Task: estimate the ML-HSE06 result for CaSbF7 (space group P-1, #2).
Answer: ε_∞ 2.0

Q: What does ML-r2SCAN give for Ni3Ga4O9 (nickel gallium oxide) (space group Cmm2, #35)?
A: The high-frequency dielectric constant ε_∞ (r2SCAN) is 4.4.

Task: estimate the ML-HSE06, on the structure from r²SCANh result for NaNi3H2As3O12 (space group P2, #3).
Answer: ε_∞ (HSE06) 3.2

Q: What does ML-HSE06 give for Cs2RbZnTeBr9 (space group Fm-3m)?
A: The ε_∞ is 3.7.

Q: What does ML-HSE06 give for WFeCeLi2I12 (space group P-1, #2)?
A: The ε_∞ is 5.5.

Q: What does ML-HSE06 give for Ag2Ge3Te4 (space group C2/m, #12)?
A: The ε_∞ is 27.

Task: estimate the ML-HSE06 result for Zn2TeS (space group Fdd2).
Answer: ε_∞ 6.4

Task: estimate the ML-r²SCAN and HSE06 result for Na2Cu2SeO6 (space group C2/m).
Answer: ε_∞ 3.4

Task: estimate the ML-r2SCAN result for GaSb3O6 (space group P21, #4).
Answer: high-frequency dielectric constant ε_∞ (r2SCAN) 4.4

Q: What does ML-HSE06 give for SrCaRuF8 (space group P-1)?
A: The ε_∞ is 2.3.

Q: What does ML-r2SCAN give for H28C15S2N15 (space group P-31m, #162)?
A: The high-frequency dielectric constant ε_∞ (r2SCAN) is 2.8.

Task: estimate the ML-HSE06 result for HfLaBO5 (space group P31, #144).
Answer: ε_∞ 3.7

Task: estimate the ML-HSE06 result for Y2ZrO5 (space group Cmcm).
Answer: ε_∞ 3.4

Q: What does ML-HSE06 give for Rb5AgP2 (rubidium silver phosphide) (space group P21/c, #14)?
A: The ε_∞ is 5.3.

Task: estimate the ML-HSE06 result for LiSrBSe3 (space group P21, #4).
Answer: ε_∞ 4.5

Task: estimate the ML-r2SCAN result for Pr2SiO5 (space group C2/c, #15).
Answer: high-frequency dielectric constant ε_∞ (r2SCAN) 3.4

Q: What does ML-r2SCAN give for Cu2HgSiTe2In2 (space group C2, #5)?
A: The high-frequency dielectric constant ε_∞ (r2SCAN) is 16.

Task: estimate the ML-HSE06 result for NiTi11S16O8 (space group P-1, #2).
Answer: ε_∞ 11

Q: What does ML-HSE06 give for ZnNiTiO4 (space group P4122)?
A: The ε_∞ is 4.5.

Task: estimate the ML-r2SCAN result for Zn2WO4 (space group C2/c).
Answer: high-frequency dielectric constant ε_∞ (r2SCAN) 6.5

Q: What does ML-HSE06 give for Li4Be3P3O12Cl (space group P-43n, #218)?
A: The ε_∞ is 2.4.

Task: estimate the ML-r2SCAN result for CeRb2TeO6 (space group Fm-3m, #225).
Answer: high-frequency dielectric constant ε_∞ (r2SCAN) 4.6

Task: estimate the ML-r2SCAN result for Pb2SeO4F2 (space group C2/c, #15).
Answer: ε_∞ 3.7

Task: estimate the ML-r2SCAN result for Mg7BeTi16O40 (space group P2).
Answer: high-frequency dielectric constant ε_∞ (r2SCAN) 4.7

Task: estimate the ML-HSE06 result for IrNiMnLiF8 (space group P42nm, #102).
Answer: ε_∞ 2.5

Q: What does ML-HSE06 give for strontium oxychloride (Sr4OCl6) (space group P63mc, #186)?
A: The ε_∞ is 2.9.

Q: What does ML-HSE06 give for MgCu(SO4)2 (space group C2/m)?
A: The ε_∞ is 2.8.

Q: What does ML-r²SCAN+U and HSE06 give for PdCo2F6 (palladium cobalt fluoride) (space group P42/mnm, #136)?
A: The ε_∞ is 2.7.

Task: estimate the ML-HSE06 result for Cs2KCoF6 (space group Immm).
Answer: ε_∞ 2.3

Task: estimate the ML-HSE06 result for Mg2Ta2O7 (magnesium tantalum oxide) (space group Cmcm, #63).
Answer: ε_∞ 3.8

Q: What does ML-r2SCAN give for Ag6In3Al3Te8Se4 (space group C2/c, #15)?
A: The high-frequency dielectric constant ε_∞ (r2SCAN) is 8.

Task: estimate the ML-HSE06 result for Ni2O3H3Cl (space group C2/m, #12).
Answer: ε_∞ 3.1